ML-estimated highest phonon frequency of CrSi10 is 497 cm⁻¹ at RT.

ML-estimated highest phonon frequency of YbSe0.94S0.06Br is 204 cm⁻¹ at RT.

ML-estimated highest phonon frequency of MgSmO3 is 663 cm⁻¹ at RT.

ML-estimated highest phonon frequency of GaAs0.12P0.88 is 381 cm⁻¹ at RT.

ML-estimated highest phonon frequency of FeCaKO3 is 668 cm⁻¹ at RT.

ML-estimated highest phonon frequency of SiHfS4 is 607 cm⁻¹ at RT.

ML-estimated highest phonon frequency of Suzuki-type MnNa6Br8 is 175 cm⁻¹ at RT.